A fitted model's guesses for possibly hypothetical materials (not first-principles results)

[ML-r2SCAN] MnZn3N5 (P3m1): predicted energy band gap = 0.00 eV
[ML-r2SCAN] Zr3Zn2Al4 (Cm), neutral Zn vacancy, Zn-rich: defect formation energy = 1.93 eV
[ML-r2SCAN with HSE06 band edges] La5O2NS4 (C2/m, no. 12), I_O center, at the chemical potential limit most favorable to the defect (remark: further charges may be stable): formation energy with the Fermi level at midgap = 1.87 eV
[ML-r2SCAN with HSE06 band edges] MoNi3–Si (001) interface (remark: this method failed a lab check): Ec − EF at the interface = 0.55 eV
[ML-r2SCAN+rVV10] Bi (R-3m, no. 166), dilute As dopant: impurity solution energy relative to its pure element = 0.29 eV
[ML-r2SCAN with HSE06 band edges] CrGe on diamond(001) (remark: this method failed a lab check): Ec − EF at the interface = 4.15 eV
[ML-r2SCAN with HSE06 band edges] Cd(HF)(AsF6)2 (P2_1/c, no. 14), Na_Cd center (remark: further charges may be stable): (−1/0) defect level above the top of the valence band = 2.70 eV
[ML-r2SCAN with hybrid band edges] a-Ta0.7Sn0.3O1.43N0.61/GaN stack (remark: a learned potential made the glass; this method failed a lab check): conduction band offset (Ta0.7Sn0.3O1.43N0.61 relative to GaN) = 0.32 eV
[ML-r2SCAN] TiTa2MoO10 (Pc, no. 7): compression modulus = 104 GPa
[ML-r2SCAN] ordered Mg0.25Cd0.5Zn0.25Se (I-4, no. 82) (remark: without LO-TO splitting): highest phonon wavenumber at q = 0 (without LO–TO splitting) = 286 cm^-1
[ML-r2SCAN+rVV10 with HSE06 band edges] Zn (0001)–1L-SnO interface (remark: this method failed a lab check): Ec − EF at the interface = 1.63 eV
[ML-r2SCAN] ErCu6Ga (P4/mmm), (112) surface: surface formation energy = 1.41 J m-2
[ML-PBEsol] Nb3Ge (Pm-3n, no. 223), (110) surface: surface formation energy = 2.28 J m-2
[ML-r2SCAN] Sr6Ca2Ta3Al4Zn (P4/mmm, no. 123): compression modulus = 32.4 GPa
[ML-r2SCAN] Ba2ZnSi7 (P-4m2, no. 115): compression modulus = 67 GPa
[ML-r2SCAN] Y2FeCu3Ga4 (P-4m2): plasma energy ħω_p = 3.42 eV
[ML-r2SCAN+rVV10] Y (0001) on GaN (10−10) (wurtzite type) (remark: this method failed a lab check): interfacial work of separation = 3.00 J m-2
[ML-r2SCAN] Cd3Sn(SO4)2(OH)6·3H2O (P6_3/mmc, no. 194): electron effective mass m* = 0.51 m_0
[ML-HSE06] ordered K0.5Rb0.5RuO4 (C2/m, no. 12): predicted energy band gap = 1.31 eV
[ML-r2SCAN+rVV10] Ca3CeTh2P6 (C2/c, no. 15), temperature: 300: average lattice thermal conductivity κL at 300 K without isotope scattering (Boltzmann transport equation, r2SCAN) = 7.2 W/m·K
[ML-RPBE] YVCu2S4 (Imm2), (010) surface: surface formation energy = 0.29 J m-2
[ML-r2SCAN] VPdCuGa (P4mm), neutral Ga vacancy, Ga-rich: defect formation energy = 1.57 eV
[ML-r2SCAN0] Na9Ag3Cl4F16 (I4cm, no. 108) (remark: without LO-TO splitting): highest phonon wavenumber at q = 0 (without LO–TO splitting) = 566 cm^-1
[ML-r2SCAN] amorphous SiO2/HfO2 stack with an oxide layer whose cations are 75% ytterbium and 25% gallium (remark: a learned potential made the glass; this method failed a lab check; the HfO2 is largely crystalline): shift in threshold voltage = -0.182 V
[ML-r2SCAN with HSE06's shift] a-Se-W-Te (9 at.% W and 4 at.% Te, balance Se) (remark: a learned potential made the glass; this method failed a lab check): predicted Tauc gap energy ET = 1.31 eV
[ML-r2SCAN with HSE06 band edges] NiSnO3 (R3c, no. 161), Ni_i center (remark: further charges may be stable): (0/+1) defect level above the top of the valence band = 2.93 eV
[an ML model of the study of adsorption in HSE06 (starting from r2SCAN+rVV10's structures)] Ni6ZnAl (P4/mmm), (112) surface: E_ads(H) from HSE06 = -0.86 eV
[an ML model of the study of adsorption in HSE06+D4 (starting from r2SCAN's structures)] Tb4Ru3Cu (P4/mmm, no. 123), (210) surface: energy change on hydrogen adsorption using the HSE06 hybrid functional with Grimme's D4 dispersion = -1.23 eV
[ML-r2SCAN+rVV10] tetragonal Ti5Te4 (110)/cubic LaRh2 (111) interface (remark: this method failed a lab check): interfacial work of separation = 1.79 J m-2
[ML-r2SCAN] AgScF5 (Immm, no. 71): compression modulus = 74 GPa
[ML-r2SCAN] amorphous Ge54In14Se32 (remark: a learned potential made the glass): static relative permittivity = 25.2
[ML-r2SCAN+rVV10] Li2CaNiS3 (R3m), (02-21) surface: surface formation energy = 0.70 J m-2